Machine-learning estimates, not calculations

1. hexagonal GaN, native Ga interstitial neighboring a substitutional Sb impurity at the Ga site: ML-estimated hybrid DFT (HSE06) (remark: shallow levels aren't counted) charge-state transition level (+2/+1) referenced to the VBM 2.7 eV
2. sinoite (Si$_{2}$N$_{2}$O), substitutional Zn impurity at the Si site neighboring a N antisite on the O site: ML-estimated hybrid DFT (HSE06) (remark: shallow levels aren't counted) charge-state transition level (+1/0) referenced to the VBM 1.17 eV
3. 4H-SiC in P63mc, O on Si's site next to Sc on Si's site: ML-hybrid DFT (HSE06) (remark: shallow levels aren't counted) charge-state transition level (-1/-2) referenced to the VBM 3.1 eV
4. alpha-Al$_{2}$O$_{3}$ in No. 167, K interstitial neighboring a substitutional Na impurity at the Al site: ML-predicted hybrid DFT (HSE06) (remark: shallow levels aren't counted) charge-state transition level (+2/+1) referenced to the VBM 0.31 eV
5. beta-Ga$_{2}$O$_{3}$ in No. 12, H interstitial neighboring a substitutional W impurity at the Ga site: ML-predicted hybrid DFT (HSE06) (remark: shallow levels aren't counted) charge-state transition level (+2/+1) referenced to the VBM 3.13 eV
6. diamond cubic Si, O interstitial neighboring a Sc substitutional: ML-estimated hybrid DFT (HSE06) (remark: shallow levels aren't counted) charge-state transition level (0/-1) referenced to the VBM 0.61 eV
7. HfO$_{2}$ in No. 29, substitutional Sc impurity at the Hf site neighboring a substitutional Ag impurity at the Hf site: ML-estimated hybrid DFT (HSE06) (remark: shallow levels aren't counted) charge-state transition level (-3/-4) referenced to the VBM 2.1 eV
8. bixbyite In2O3 in Ia-3, Cl on O's site next to a vacancy of In: ML-estimated hybrid DFT (HSE06) (remark: shallow levels aren't counted) charge-state transition level (+2/+1) referenced to the VBM 0.48 eV